Calculated results with some random noise added

monoclinic HfO2, Ba on Hf's site next to Sn on Hf's site / approximate HSE06 / binding energy of the pair in charge state -2: 0.66 eV
wurtzite AlN (P63mc), empty N lattice site and Sc substituting for Al on neighbouring sites / approximate HSE06 / (+2/+1) level measured from the valence band maximum: 1.23 eV
wurtzite GaN, complex of Be substituting for Ga and a Fe_Ga substitution / approximate HSE06 / binding energy at E_F = the valence band's top: 0.24 eV
alpha-Al2O3 (R-3c), La on the Al site next to La replacing an Al atom / approximate HSE06 / transition level for +2/+1 relative to the VBM: 0.59 eV
monoclinic ZrO2, nearest-neighbor pair of interstitial H and Cl on the O site / approximate HSE06 / binding energy with the Fermi level at the conduction band's bottom: 0.29 eV
rutile GeO2, N interstitial in charge state -1 / approximate r2SCAN / diffusion barrier (in all three dimensions): 2.11 eV
InGaZnO4 (P2/m), nearest-neighbor pair of an In vacancy and W at an In site, an ordered alloy / approximate HSE06 (remark: the host may rearrange around v_In(0)) / charge-neutral pair binding energy: 6.94 eV
bixbyite In2O3 (Ia-3), substitutional Al on the In sublattice next to substitutional Al on the In sublattice / approximate HSE06 / binding energy (positive if they attract) (between neutral defects): -0.4 eV
β-Ga2O3, Li on Ga's site next to Zn on Ga's site / approximate HSE06 (remark: the host may rearrange around Li_Ga–Zn_Ga(+1)) / complex binding energy for total charge +1: 1.37 eV
4H-SiC, nearest-neighbor pair of a H atom at an interstitial site and a vacancy on the Si site / approximate HSE06 (remark: v_Si–H_i can rearrange into a lower defect) / transition level for -2/-3 relative to the VBM: 2.99 eV
anatase TiO2, single Al atom replacing Ti adjacent to a single F atom replacing O / approximate HSE06 / E_B (neutral): 3.62 eV
h-BN, Mg substituting for B adjacent to the O-on-N substitution / approximate HSE06 / (+1/0) level measured from the valence band maximum: 0.84 eV
low quartz (SiO2), C on O's site next to interstitial F / approximate HSE06 (remark: C_O–F_i(-3) can rearrange into a lower defect; C_O–F_i(-3) may not be converged; C_O–F_i can rearrange into a lower defect; F_i can rearrange into a lower defect) / charge-conserving binding energy for C_O(-2) + F_i(-1) → C_O–F_i(-3): -0.79 eV
HfZrO4 (Pc), W-on-Hf substitution adjacent to a single O vacancy, an ordered alloy / approximate HSE06 / neutral complex dissociation energy: 0.8 eV
zinc-blende ZnTe, F interstitial in charge state -1 / approximate HSE06 / migration enthalpy (in all three dimensions): 0.96 eV
germanium, C_Ge-N_Ge complex / approximate HSE06 / Fermi-level-dependent binding energy at mid-gap: 0.73 eV
C (Fd-3m), nearest-neighbor pair of B substituting for C and substitutional As on the C sublattice / approximate HSE06 / equilibrium binding energy at the conduction band's bottom: 0.33 eV
silicon, C on Si's site next to In on Si's site / approximate HSE06 / binding energy of the 0 complex: 0.94 eV
AlAs (F-43m), Si_Al–V_Al complex in the -2 charge state, zinc-blende / approximate r2SCAN / migration barrier (in all three dimensions): 2.59 eV